Surrogate-model predictions

1. ZrO2 (P21/c), interstitial Cr in the +2 charge state, monoclinic: ML-r2SCAN hopping barrier for long-range diffusion 2.57 eV